Learned estimates of DFT results for real and hypothetical materials

CuRb4KP2 in P63/mmc by ML-r2SCAN+rVV10 => mean electron effective mass 0.270 electron masses
SrZr0.5Ti0.5O3/SrHfO3 on Ba0.5Sr0.5Hf0.5Sn0.5O3(001) by an ML model of a dielectric-dependent hybrid + SOC (remark: this method failed a lab check) => electron barrier from the first layer into the second 1.52 eV
cubic SrO(100)/rhombohedral AlF3(10-14) heterointerface by ML-r2SCAN+rVV10 with HSE06 band edges => valence offset (film less substrate) 6.45 eV
amorphous Al0.52Si0.39La0.09OxNy (N/(N+O) = 0.1) by ML-r²SCAN (remark: a learned potential made the glass) => predicted gap with tail states 3.61 eV